# Machine-learning estimates for materials that may not exist

When YZrSn4 (space group P4/mmm) is calculated with ML-r²SCAN, the VLT (10 nm film) is 18.3 %. We ran ML-r2SCAN+rVV10 on La12Ni6Hg (space group Im-3) and found that its reflectance (λ = 550 nm) is 57.7 %.